Co3Sb gate electrode on a-Al2O3 | ML-r2SCAN meta-GGA (remark: a learned potential made the glass) | unrelaxed work of separation: 0.22 J/m²
hafnium tantalum copper oxide (Hf2Ta2Cu5O14) in P321 | ML-HSE06 hybrid DFT | predicted band gap: 3.46 eV